Estimates from a network trained on simulations for possibly hypothetical materials (not first-principles results)

* Na2TiNbC2O8(AsO4) [Cc]: ML-PBE0 static dielectric constant 15.8